Machine-learning estimates, not calculations

With ML-predicted HSE06, we obtain for a complex of the Ge vacancy and Bi at a site normally held by Ge at nearest-neighbour separation in germanium a binding energy evaluated at the conduction band's bottom of 1.75 eV.
Calculations on a complex of Ti on the Sc sublattice and substitutional F on the O site at nearest-neighbour separation in bixbyite Sc2O3 with surrogate HSE06 yield a binding energy in the neutral charge state of 0.92 eV.
With ML-estimated HSE06, we obtain for a Sc_Al substitution beside In replacing an Al atom in zinc-blende AlAs a binding energy (positive if they attract) (In_Al(0) + Sc_Al(0) → In_Al–Sc_Al(0)) of 0 eV.
Calculations on substitutional Mn on the La site and the Hf-on-Al substitution side by side in rhombohedral LaAlO3 with ML-predicted HSE06 yield a neutral binding energy of 3.76 eV.
Calculations on interstitial K directly beside Cu substituting for Si in zinc-blende SiGe (space group F-43m) (an ordered alloy) with surrogate HSE06 yield a binding energy with pair and constituents neutral of 1.5 eV.
Calculations on a missing Zn atom beside substitutional P on the O sublattice in wurtzite ZnO (space group P63mc) with surrogate HSE06 yield a binding energy associated with P_O(+1) + v_Zn(0) → P_O–v_Zn(+1) of 4.38 eV.
With ML-estimated HSE06, we obtain for a complex of Ca replacing a Be atom and interstitial Cl in wurtzite BeO a charge-neutral pair binding energy of 0.75 eV.
Calculations on the nearest-neighbour pair of substitutional S on the O site and substitutional B on the Ga site in crystalline InGaZnO4, with Ga and Zn ordered in rows with ML-predicted HSE06 yield an association energy for B_Ga(0) + S_O(+2) → B_Ga–S_O(+2) of 1.11 eV.
Calculations on B replacing an In atom next to a Be atom occupying an In site in zinc-blende InP (space group F-43m) with surrogate HSE06 yield a neutral binding energy of -0.16 eV.
Calculations on Zr at a Ge site beside a C_O substitution in rutile GeO2 (space group P42/mnm) with ML-HSE06 yield a pair binding energy (C_O(0) + Zr_Ge(0) → C_O–Zr_Ge(0)) of -0.3 eV.
Calculations on a complex of B substituting for Si and an extra, interstitial O atom in α-quartz SiO2 with ML-estimated HSE06 yield a neutral binding energy of 1.99 eV.
With ML-HSE06, we obtain for the nearest-neighbour configuration of Ag on the Zn sublattice and the As-on-S substitution in cubic ZnS a charge-neutral pair binding energy of 0.79 eV.
With surrogate HSE06, we obtain for the Na interstitial adjacent to Ge substituting for La in hexagonal La2O3 (space group P-3m1) an energy lowering upon pairing, Ge_La(-1) + Na_i(+1) → Ge_La–Na_i(0) of 0.56 eV.
Calculations on interstitial Cr next to interstitial O in monoclinic ZrO2 (space group P21/c) with ML-estimated HSE06 yield a binding energy, neutral complex from neutral partners of 3.08 eV.
Calculations on interstitial Li next to interstitial O in baddeleyite-type HfO2 with surrogate HSE06 yield a binding energy of the +1 complex of 0.25 eV.
Calculations on one Cr atom in an interstitial position adjacent to one Pt atom in place of a host Si atom in silicon with ML-HSE06 yield a pair binding energy for a Fermi level at the conduction band's bottom of 1.32 eV.
Calculations on Cl on O's site next to N on O's site in Cu2O (space group Pn-3m) with ML-predicted HSE06 yield a charge-neutral pair binding energy of 1.26 eV.
With ML-estimated HSE06, we obtain for substitutional Zn on the Si site adjacent to an extra Cl atom between lattice sites in 3C-SiC a binding energy in the neutral charge state of 3.24 eV.
With ML-HSE06, we obtain for Mg substituting for Al with one Se atom in place of a host O atom as its nearest neighbour in theta-Al2O3 a stabilization energy of the pair in Mg_Al(-1) + Se_O(0) → Mg_Al–Se_O(-1) of 0.09 eV.
Calculations on indium in place of one gallium atom paired with lanthanum at a gallium site in β-Ga2O3 with ML-predicted HSE06 yield a E_B (neutral) of -0.01 eV.
With surrogate HSE06, we obtain for the first-neighbour pair formed by As substituting for Si and Na at a site normally held by Si in β-Si3N4 a binding energy for all-neutral constituents of 4.2 eV.
Calculations on Pd substituting for C next to one C atom in an interstitial position in diamond with ML-HSE06 yield a fixed-charge binding energy for Pd_C(0) + C_i(0) → Pd_C–C_i(0) of 4.24 eV.
With estimated HSE06, we obtain for one Ga atom in place of a host Sb atom paired with Zr on the Ga sublattice at nearest-neighbour distance in GaSb-I a binding energy when E_F lies at mid-gap of 0.77 eV.
With ML-HSE06, we obtain for a complex of beryllium at a tungsten site and a Re_W substitution in 2H-WSe2 (space group P63/mmc) a binding energy (positive if they attract) (Fermi level at the conduction band's bottom) of 0.98 eV.